These calculated values have been blurred a little, so none is exact.

Our approximate DFT (r2SCAN) estimate of the impurity transfer energy from bulk GaAs to bulk In0.25Ga0.75As for interstitial F at the In0.25Ga0.75As/GaAs(001) interface (at a coverage of 1.56 × 10¹⁴ atoms cm⁻²) is about -0.2 eV.
For a system consisting of H_{i} diffusion in bulk 2H-MoS2 (q = +1), the approximate hybrid DFT (HSE06) E_mig within the (0 0 1) plane is about 0.2 eV.
With exchange and correlation described by approximate hybrid DFT (HSE06), the trap depth E_c − E_t (0/+) for the complex formed by a substitutional Sc impurity at the Mg site and a substitutional Al impurity at the Mg site in B1 MgO (remark: at or just beyond a band edge in HSE06) is -0.4 eV.
Turning to Si-site Ga at the junction of amorphous Ti0.50(Si,Ge)0.50 with Si0.5Ge0.5 (sample no. 17, layer 3, site no. 1, local environment: 3 Ge, 1 Si), the approximate r2SCAN (VASP, relaxed) segregation energy relative to the bulk amounts to -0.1 eV.
Density functional theory with approximate DFT (r2SCAN) puts the peak energy of the highest guest-atom jump for the Hf–vacancy pair moving on the Ga sublattice in zinc blende GaSb (q = -2) (remark: At the lowest form or the saddle a carrier is only weakly bound, and spreads over much of the supercell) at about 1.07 eV.
Using approximate DFT (r2SCAN), we find that the unrelaxed work of adhesion for the crystalline TiWN2/amorphous HfO2 interface (remark: a learned potential made the glass) is about 2.6 J/m².
For Se for Si in the film (site 19, with 7 Ti, 1 Ge and 1 Si as neighbours) at a contact of amorphous Ti0.50(Si,Ge)0.50 on Si0.5Ge0.5, wide sample 2, the electron barrier height shift at the approximate r2SCAN (VASP, relaxed, force limit: 0.01) level of theory is about 0.09 eV.
Density functional theory with approximate hybrid DFT (HSE06) puts the pair binding energy (energy cost of separating the pair) for Fermi energy at mid-gap for the complex formed by an O-site vacancy and a substitutional Y impurity at the Ti site in anatase (TiO2) (remark: Y_Ti–v_O(+1) is lower with its parts further apart) at about -0.12 eV.
